Properties predicted by machine learning for materials that may not exist (not simulated directly):

Crystal, Space group, Functional, Ionization potential (IP) [eV]
(001)-oriented SnNiF₄ surface, "P1̄, #2", ML-r²SCAN+U, 6.09